Estimated by a model fitted to DFT

{"compound": "zinc oxide (ZnO)", "system": "Ge–Cl defect pair (Ge_Zn–Cl_i)", "method": "ML-HSE06", "pair binding energy for EF at midgap (energy cost of separating the pair) [eV]": -1.07}
{"compound": "quartz (silica)", "space_group": "P3_221", "system": "Zn–K defect pair (Zn_Si–K_i)", "method": "estimated HSE06", "pair binding energy for neutral defects (energy cost of separating the pair) [eV]": 7.47}
{"compound": "θ-Al2O3", "space_group": "C2/m", "system": "vacancy of O next to interstitial Li", "method": "ML-predicted HSE06", "pair binding energy for EF at midgap (energy cost of separating the pair) [eV]": 0.52}
{"compound": "4H-SiC", "space_group": "P63mc", "system": "Al on Si's site next to interstitial N", "method": "estimated HSE06", "pair binding energy for neutral defects (energy cost of separating the pair) [eV]": 1.83}
{"compound": "diamond (carbon)", "system": "F–Ni defect pair (FC–NiC)", "method": "ML-HSE06", "pair binding energy for F_C²⁺ + Ni_C⁰ → (F_C-Ni_C)²⁺ (energy cost of separating the pair) [eV]": 4.23}
{"compound": "beta-Ga2O3", "space_group": "C2/m", "system": "C on O's site next to Te on O's site", "method": "ML-predicted HSE06", "pair binding energy for C_O²⁺ + Te_O⁰ → (C_O-Te_O)²⁺ (energy cost of separating the pair) [eV]": 0.92}
{"compound": "cubic scandium oxide", "system": "Li–Mg defect pair (LiSc–MgSc)", "method": "surrogate HSE06", "pair binding energy for EF at the CBM (energy cost of separating the pair) [eV]": -0.41}
{"compound": "cubic yttrium oxide", "system": "As–Cl defect pair (As_O–Cl_i)", "method": "estimated HSE06", "pair binding energy for EF at the CBM (energy cost of separating the pair) [eV]": 0.24}
{"compound": "wurtzite GaN", "space_group": "P63mc", "system": "Al on Ga's site next to Sr on Ga's site", "method": "ML-predicted HSE06", "pair binding energy for EF at the VBM (energy cost of separating the pair) [eV]": 0.14}
{"compound": "monoclinic hafnium oxide", "space_group": "P2_1/c", "system": "K–Li defect pair (K_Hf–Li_i)", "method": "estimated HSE06", "pair binding energy for EF at midgap (energy cost of separating the pair) [eV]": 1.07}
{"compound": "m-zirconia", "system": "Be–N defect pair (Be_Zr–N_i)", "method": "ML-predicted HSE06", "pair binding energy for Be_Zr²⁻ + N_i²⁻ → (Be_Zr-N_i)⁴⁻ (energy cost of separating the pair) [eV]": -0.34}
{"compound": "aluminum nitride (AlN)", "system": "As–Zr defect pair (AsN–ZrAl)", "method": "surrogate HSE06", "pair binding energy for neutral defects (energy cost of separating the pair) [eV]": 0.41}
{"compound": "bixbyite indium oxide", "space_group": "Ia-3", "system": "Ga–vacancy defect pair (GaIn–VO)", "method": "ML-estimated HSE06", "pair binding energy for Ga_In⁰ + V_O²⁺ → (Ga_In-V_O)²⁺ (energy cost of separating the pair) [eV]": 0.49}
{"compound": "zinc-blende Si0.5Ge0.5", "system": "P–Sn defect pair (PGe–SnSi), chemically ordered alloy", "method": "surrogate HSE06", "pair binding energy for P_Ge¹⁺ + Sn_Si⁰ + e⁻ → (P_Ge-Sn_Si)⁰ (energy cost of separating the pair) [eV]": 0.29}
{"compound": "hafnon (hafnium silicate)", "system": "Na–Sn defect pair (NaHf–SnHf)", "method": "ML-predicted HSE06", "pair binding energy for Na_Hf¹⁺ + Sn_Hf⁰ → (Na_Hf-Sn_Hf)¹⁺ (energy cost of separating the pair) [eV]": 0.09}
{"compound": "cuprite (cuprous oxide)", "system": "C–Na defect pair (CO–NaCu)", "method": "ML-estimated HSE06", "pair binding energy for C_O¹⁻ + Na_Cu⁰ → (C_O-Na_Cu)¹⁻ (energy cost of separating the pair) [eV]": -0.2}